Surrogate-model predictions

When the La_B–Ti_B complex in c-BN is calculated with estimated HSE06, the pair binding energy for Fermi level in the middle of the gap (> 0 is attractive) is 0.59 eV.

We ran surrogate HSE06 on the Y_Si–V_N complex in beta-Si3N4 in No. 176 and found that its pair binding energy for Y_Si^{-} + V_N^{+} → (Y_Si-V_N)^{0} (> 0 is attractive) is 2.72 eV.

We ran estimated HSE06 on F on O's site next to Si on Zr's site in HfZrO4 in Pc (an ordered alloy) and found that its pair binding energy for F_O^{+} + Si_Zr^{2-} → (F_O-Si_Zr)^{-} (> 0 is attractive) is 0.7 eV.

When the B_Si–Cu_i complex in 4H-SiC in No. 186 is calculated with ML-predicted HSE06, the pair binding energy for Fermi level in the middle of the gap (> 0 is attractive) is 1.47 eV.

We ran ML-estimated HSE06 on the C_Zr–In_Zr complex in m-ZrO2 and found that its pair binding energy for C_Zr^{0} + In_Zr^{-} → (C_Zr-In_Zr)^{-} (> 0 is attractive) is 0.4 eV.

When interstitial Li next to interstitial N in wurtzite GaN in P63mc is calculated with ML-estimated HSE06, the pair binding energy for Fermi level in the middle of the gap (> 0 is attractive) is 0.13 eV.

We ran ML-estimated HSE06 on the Al_Ti–Fe_i complex in anatase TiO2 in No. 141 and found that its pair binding energy for Al_Ti^{-} + Fe_i^{+} → (Al_Ti-Fe_i)^{0} (> 0 is attractive) is 0.3 eV.

We ran surrogate HSE06 on the As_Si–O_Ge complex in zinc-blende Si0.5Ge0.5 (atomically ordered alloy) and found that its pair binding energy for Fermi level at the valence band maximum (> 0 is attractive) is 0.32 eV.

When the Ca_Cd–Ga_Cd complex in CdTe is calculated with estimated HSE06, the pair binding energy for Fermi level at the conduction band minimum (> 0 is attractive) is 0.08 eV.

We ran ML-predicted HSE06 on the Cl_O–W_Al complex in alpha-Al2O3 in No. 167 and found that its pair binding energy for neutral pair from neutral constituents (> 0 is attractive) is 2.72 eV.

We ran surrogate HSE06 on the Sn_Si–Zn_Si complex in alpha-quartz SiO2 in No. 154 and found that its pair binding energy for Sn_Si^{0} + Zn_Si^{-} → (Sn_Si-Zn_Si)^{-} (> 0 is attractive) is 0.27 eV.

We ran estimated HSE06 on the Al_Hf–Cr_i complex in monoclinic HfO2 and found that its pair binding energy for Al_Hf^{-} + Cr_i^{+} → (Al_Hf-Cr_i)^{0} (> 0 is attractive) is 1.11 eV.